# Approximate values from a learned model for real and hypothetical materials (not simulated directly)

ML-r²SCAN+U run on monoclinic Ca₃La₃Np₃ZnCd₂O₁₈ in C2/m, monoclinic (remark: without LO-TO splitting) finished: highest Γ-point phonon frequency = 677 1/cm
ML-r2SCAN meta-GGA run on LiScZr11O23 in P1 (remark: without LO-TO splitting) finished: highest Γ-point phonon frequency = 736 1/cm
ML-r²SCAN+U+rVV10 run on CaLaGaTiO6 in Pc (remark: without LO-TO splitting) finished: highest Γ-point phonon frequency = 762 1/cm
ML-r²SCAN+rVV10 run on K2Cd6Te7 in P42nm (remark: without LO-TO splitting) finished: highest Γ-point phonon frequency = 179 1/cm